| compound | space group | case | theory | remark | result |
|---|---|---|---|---|---|
| Mg2GaSbN4 | Pmn21 | Au replacing Ga (AuGa) | an ML model of the study of a defect (r²SCAN, against HSE06's band edges) | further charges may be stable | defect formation energy E_f (EF at midgap, most favorable chemical potentials) 5.00 eV |
| Zn0.9Ga0.1O1.05 on top of GaN | - | - | ML-r²SCAN with hybrid band edges | a learned potential made the glass; this method failed a lab check | electron injection barrier -0.58 eV |